These calculated values have been blurred a little, so none is exact

An Al_{Hf}-Hᵢ pair in monoclinic HfO₂ was studied in approximate HSE06 hybrid DFT, where its donor level (+1/0) above E_v equals -0.01 eV.